# ML estimates

Formula  Symmetry  Case  Functional  Remark  Result
monoclinic BaAl2O4  P21/m, no. 11  aluminum antisite on the barium site, optimal growth conditions for forming the defect  ML-r2SCAN with HSE06 band edges  further charges may be stable  E_f(q = +1, EF = E_VBM) -0.49 eV
tetragonal AgBaMn4Cu2As5  I4mm, no. 107  -  ML-r²SCAN  -  energy by which FM order is favored over the best competing order -314 meV per magnetic atom
Sn2CrO4  P41  -  ML-r2SCAN+U  -  single-crystal elastic constant C33 135 GPa
orthorhombic K3Rb9Sm4Sb8  Pmn21, no. 31  -  ML-r²SCAN  -  crystallographic density Dx 4.09 g cm⁻³